Surrogate-model predictions

Mg (10-11) on LiCoO2 (0001) by surrogate r2SCAN+rVV10 (remark: this method failed a lab check: work of separation) -> work of separation 0.45 J/m²
I4/mmm ZrAl3(001) on P4/nmm SnO(001) by surrogate r2SCAN+rVV10 (remark: this method failed a lab check: work of separation) -> work of separation 1.31 J/m²
RhTe (10-11) on LaH2 (111) by surrogate r2SCAN+rVV10 -> work of separation 1.73 J/m²
Nd2O2Te (103) on LiAlSi (110) by surrogate r2SCAN+rVV10 -> work of separation 0.97 J/m²
PtGe2 (010) on TiGe2 (111) by surrogate r2SCAN+rVV10 -> work of separation 1.69 J/m²
BaAg5 (10-10) on CrO2 (100) by surrogate r2SCAN+rVV10 -> work of separation 2.33 J/m²
YAg (100) on SrMg (100) by surrogate r2SCAN+rVV10 -> work of separation 1.93 J/m²
Li (100) on LiPd (0001) by surrogate r2SCAN+rVV10 -> work of separation 2.36 J/m²
Mo3Ge (100) on ZrC (100) by surrogate r2SCAN+rVV10 -> work of separation 3.89 J/m²
fcc Co (100) on BAs (100) by surrogate r2SCAN+rVV10 (remark: this method failed a lab check: work of separation) -> work of separation 3.68 J/m²
I4/mmm TaNi2(001) on R32 Ni3Se2(10-11) by surrogate r2SCAN+rVV10 -> work of separation 2.58 J/m²
HgPo (110) on SrSb2O6 (10-11) by surrogate r2SCAN+rVV10 (remark: this method failed a lab check: work of separation) -> work of separation 0.58 J/m²
OsP2 (010) on MgAl2O4 (100) by surrogate r2SCAN+rVV10 -> work of separation 1.24 J/m²
Mg2PN3 (100) on FeF2 (101) by surrogate r2SCAN+rVV10 -> work of separation 2.09 J/m²
TmTl (100) on LaPb3 (100) by surrogate r2SCAN+rVV10 -> work of separation 2.02 J/m²
Fm-3m Th(100) on P4/nmm Ta2Se(001) by surrogate r2SCAN+rVV10 -> work of separation 1.4 J/m²
TiAlN2 (001) [rock salt (100)] on InGaP2 (001) [zincblende (100)] by surrogate r2SCAN+rVV10 (remark: this method failed a lab check: work of separation) -> work of separation 1.83 J/m²
R-3m Ba2NF(10-14) on F-43m BeTe(100) by surrogate r2SCAN+rVV10 -> work of separation 1.67 J/m²
I41md NbP(001) on Cmc21 Ge2ON2(110) by surrogate r2SCAN+rVV10 (remark: this method failed a lab check: work of separation) -> work of separation 3.09 J/m²
V2AlC (0001) on RbGeI3 (110) by surrogate r2SCAN+rVV10 (remark: this method failed a lab check: work of separation) -> work of separation 1.94 J/m²
Mo2N (101) on ThRh3 (111) by surrogate r2SCAN+rVV10 -> work of separation 4.23 J/m²
TiB2 (0001) on Nb3Sn (110) by surrogate r2SCAN+rVV10 -> work of separation 6.26 J/m²
Nb3Al2C (110) on Fe (110) by surrogate r2SCAN+rVV10 -> work of separation 3.75 J/m²
TiB2 (0001) on ZrTe2 (0001) by surrogate r2SCAN+rVV10 -> work of separation 2.1 J/m²
HoRh (111) on RuGa2 (010) by surrogate r2SCAN+rVV10 (remark: this method failed a lab check: work of separation) -> work of separation 3.62 J/m²
WC (10-10) on GeS (100) by surrogate r2SCAN+rVV10 (remark: this method failed a lab check: work of separation) -> work of separation 0.82 J/m²
NbP (101) on Pd3Sn (111) by surrogate r2SCAN+rVV10 -> work of separation 2.71 J/m²
Pnnm RuSb2(110) on P6222 CrSi2(10-10) by surrogate r2SCAN+rVV10 -> work of separation 2.54 J/m²
WP2 (021) on Ta4AlC3 (0001) by surrogate r2SCAN+rVV10 -> work of separation 3.57 J/m²
Pbcn V2C(110) on I41md TaP(103) by surrogate r2SCAN+rVV10 -> work of separation 4.09 J/m²
HfB12 (110) on TiW (110) [bcc (110)] by surrogate r2SCAN+rVV10 -> work of separation 5.93 J/m²
Fd-3m Ca2Nb2O7(110) on Immm Sr2PdO3(001) by surrogate r2SCAN+rVV10 -> work of separation 0.99 J/m²